Output of a DFT surrogate

Calculations on amorphous 61.1Ta2O5·15.9Al2O3·15.9HfO2·7.1SnO2 with ML-r2SCAN+rVV10 (remark: a learned potential made the glass) yield a density ρ of 7.12 g cm⁻³.